ML estimates for materials that may not exist (not calculations).

1. K$_{2}$Ni$_{3}$Bi$_{3}$ (P6$_{3}$/mcm, no. 193): ML-DFT (PBEsol) predicted bandgap energy 0.00 eV
2. La$_{2}$SrCu$_{4}$Ga$_{3}$ (Cmcm, no. 63): ML-r2SCAN meta-GGA predicted bandgap energy 0.00 eV